## TiCu2Rh4Au [Pmmm]
ML-r²SCAN results
mean ε2 over 800–2500 nm (interband only, no Drude term): 59.7

## K2PdCl4F2 [I4/mmm]
ML-r²SCAN results
crystal binding energy relative to isolated atoms: 3.12 eV/atom